Surrogate-model predictions for known or invented materials (not calculations)

When amorphous In2O3–TeO2 (47.1 mol% In2O3, 52.9 mol% TeO2) is calculated with ML-r2SCAN meta-GGA (remark: a learned potential made the glass), the static dielectric constant is 16.9.
We ran ML-r2SCAN meta-GGA on amorphous Si52Mo24Al24 oxide (remark: a learned potential made the glass) and found that its static dielectric constant is 5.68.
We ran ML-r2SCAN meta-GGA on amorphous B68Zn26Nb6 oxide (remark: a learned potential made the glass) and found that its static dielectric constant is 6.63.
We ran ML-r2SCAN meta-GGA on amorphous Si0.8B0.2O0.23N1.11 (remark: a learned potential made the glass) and found that its static dielectric constant is 7.42.